Properties predicted by machine learning for known or invented materials

Calculations on BiAl0.75Sc0.25O3/BiAlO3 on SrTiO3(001) with an ML model of a dielectric-dependent hybrid with spin–orbit coupling (remark: this method failed a lab check) yield a valence band offset of BiAl<sub>0.75</sub>Sc<sub>0.25</sub>O<sub>3</sub> with respect to BiAlO<sub>3</sub> of 0.13 eV.
With an ML model of a dielectric-dependent hybrid with spin–orbit coupling, we obtain for NaTaO3/CaZr0.75Ti0.25O3 on KNbO3(001) (remark: this method failed a lab check) a valence band offset of NaTaO<sub>3</sub> with respect to CaZr<sub>0.75</sub>Ti<sub>0.25</sub>O<sub>3</sub> of 0.20 eV.
Calculations on the interface of BaSnO<sub>3</sub> with CaSnO<sub>3</sub> on a (001) BaSnO<sub>3</sub> substrate with an ML model of a dielectric-dependent hybrid with spin–orbit coupling (remark: this method failed a lab check) yield a valence band offset of BaSnO<sub>3</sub> with respect to CaSnO<sub>3</sub> of 0.14 eV.
With an ML model of a dielectric-dependent hybrid with spin–orbit coupling, we obtain for the interface of SrHfO<sub>3</sub> with LaAl<sub>x</sub>Lu<sub>1−x</sub>O<sub>3</sub> (x = 0.75) on a (001) NdScO<sub>3</sub> substrate (remark: this method failed a lab check) a valence band offset of SrHfO<sub>3</sub> with respect to LaAl<sub>0.75</sub>Lu<sub>0.25</sub>O<sub>3</sub> of -0.69 eV.
Calculations on CaZr0.75Sn0.25O3/K0.5Na0.5Ta0.5Nb0.5O3 on PbZr0.25Sn0.75O3(001) with an ML model of a dielectric-dependent hybrid with spin–orbit coupling (remark: this method failed a lab check) yield a valence band offset of CaZr<sub>0.75</sub>Sn<sub>0.25</sub>O<sub>3</sub> with respect to K<sub>0.5</sub>Na<sub>0.5</sub>Ta<sub>0.5</sub>Nb<sub>0.5</sub>O<sub>3</sub> of -0.65 eV.
Calculations on the interface of BaZr<sub>x</sub>Sn<sub>1−x</sub>O<sub>3</sub> (x = 0.5) with PbSnO<sub>3</sub> on a (001) BaSn<sub>0.5</sub>Ti<sub>0.5</sub>O<sub>3</sub> substrate with an ML model of a dielectric-dependent hybrid with spin–orbit coupling (remark: this method failed a lab check) yield a valence band offset of BaZr<sub>0.5</sub>Sn<sub>0.5</sub>O<sub>3</sub> with respect to PbSnO<sub>3</sub> of -0.94 eV.
With an ML model of a dielectric-dependent hybrid with spin–orbit coupling, we obtain for the interface of Sr<sub>0.5</sub>Pb<sub>0.5</sub>Hf<sub>0.75</sub>Ge<sub>0.25</sub>O<sub>3</sub> with PbZrO<sub>3</sub> on a (001) Sr<sub>0.5</sub>Pb<sub>0.5</sub>Hf<sub>0.75</sub>Ge<sub>0.25</sub>O<sub>3</sub> substrate (remark: this method failed a lab check) a valence band offset of Sr<sub>0.5</sub>Pb<sub>0.5</sub>Hf<sub>0.75</sub>Ge<sub>0.25</sub>O<sub>3</sub> with respect to PbZrO<sub>3</sub> of -0.13 eV.
Calculations on the interface of β-(Al<sub>x</sub>In<sub>1−x</sub>)<sub>2</sub>O<sub>3</sub> (x = 0.75) with β-Sc<sub>2</sub>O<sub>3</sub> on a (010) β-Al<sub>0.5</sub>In<sub>0.25</sub>Ga<sub>1.25</sub>O<sub>3</sub> substrate with an ML model of a dielectric-dependent hybrid with spin–orbit coupling (remark: this method failed a lab check) yield a valence band offset of β-Al<sub>1.5</sub>In<sub>0.5</sub>O<sub>3</sub> with respect to β-Sc<sub>2</sub>O<sub>3</sub> of -0.35 eV.
Calculations on Sr0.5Pb0.5Hf0.75Ge0.25O3/LaScO3 on Sr0.5Pb0.5Hf0.75Ge0.25O3(001) with an ML model of a dielectric-dependent hybrid with spin–orbit coupling (remark: this method failed a lab check) yield a valence band offset of Sr<sub>0.5</sub>Pb<sub>0.5</sub>Hf<sub>0.75</sub>Ge<sub>0.25</sub>O<sub>3</sub> with respect to LaScO<sub>3</sub> of 0.71 eV.
Calculations on β-AlGaO3/β-Al0.25In0.25Ga1.5O3 on β-AlGaO3(−201) with an ML model of a dielectric-dependent hybrid with spin–orbit coupling (remark: this method failed a lab check) yield a valence band offset of β-AlGaO<sub>3</sub> with respect to β-Al<sub>0.25</sub>In<sub>0.25</sub>Ga<sub>1.5</sub>O<sub>3</sub> of -0.39 eV.
With an ML model of a dielectric-dependent hybrid with spin–orbit coupling, we obtain for the interface of β-AlGaO<sub>3</sub> with β-Al<sub>0.75</sub>In<sub>0.5</sub>Ga<sub>0.75</sub>O<sub>3</sub> on a (001) β-Al<sub>1.25</sub>Ga<sub>0.75</sub>O<sub>3</sub> substrate (remark: this method failed a lab check) a valence band offset of β-AlGaO<sub>3</sub> with respect to β-Al<sub>0.75</sub>In<sub>0.5</sub>Ga<sub>0.75</sub>O<sub>3</sub> of -0.36 eV.
With an ML model of a dielectric-dependent hybrid with spin–orbit coupling, we obtain for the interface of Y<sub>x</sub>Bi<sub>1−x</sub>ScO<sub>3</sub> (x = 0.5) with BaTiO<sub>3</sub> on a (001) SrHfO<sub>3</sub> substrate (remark: this method failed a lab check) a valence band offset of Y<sub>0.5</sub>Bi<sub>0.5</sub>ScO<sub>3</sub> with respect to BaTiO<sub>3</sub> of 0.43 eV.
With an ML model of a dielectric-dependent hybrid with spin–orbit coupling, we obtain for the interface of SrZr<sub>x</sub>Sn<sub>1−x</sub>O<sub>3</sub> (x = 0.5) with SrZr<sub>x</sub>Sn<sub>1−x</sub>O<sub>3</sub> (x = 0.25) on a (001) SrTiO<sub>3</sub> substrate (remark: this method failed a lab check) a valence band offset of SrZr<sub>0.5</sub>Sn<sub>0.5</sub>O<sub>3</sub> with respect to SrZr<sub>0.25</sub>Sn<sub>0.75</sub>O<sub>3</sub> of 0.03 eV.
With an ML model of a dielectric-dependent hybrid with spin–orbit coupling, we obtain for β-Al0.75Ga1.25O3/β-Al0.75In0.25GaO3 on β-AlIn0.25Ga0.75O3(001) (remark: this method failed a lab check) a valence band offset of β-Al<sub>0.75</sub>Ga<sub>1.25</sub>O<sub>3</sub> with respect to β-Al<sub>0.75</sub>In<sub>0.25</sub>GaO<sub>3</sub> of -0.03 eV.
Calculations on the interface of β-Al<sub>1.25</sub>In<sub>0.25</sub>Ga<sub>0.5</sub>O<sub>3</sub> with β-(Al<sub>x</sub>In<sub>1−x</sub>)<sub>2</sub>O<sub>3</sub> (x = 0.75) on a (010) β-Al<sub>0.75</sub>In<sub>0.25</sub>GaO<sub>3</sub> substrate with an ML model of a dielectric-dependent hybrid with spin–orbit coupling (remark: this method failed a lab check) yield a valence band offset of β-Al<sub>1.25</sub>In<sub>0.25</sub>Ga<sub>0.5</sub>O<sub>3</sub> with respect to β-Al<sub>1.5</sub>In<sub>0.5</sub>O<sub>3</sub> of 0.10 eV.
With an ML model of a dielectric-dependent hybrid with spin–orbit coupling, we obtain for the interface of SrSnO<sub>3</sub> with La<sub>x</sub>Y<sub>1−x</sub>ScO<sub>3</sub> (x = 0.5) on a (001) SrTiO<sub>3</sub> substrate (remark: this method failed a lab check) a valence band offset of SrSnO<sub>3</sub> with respect to La<sub>0.5</sub>Y<sub>0.5</sub>ScO<sub>3</sub> of -0.86 eV.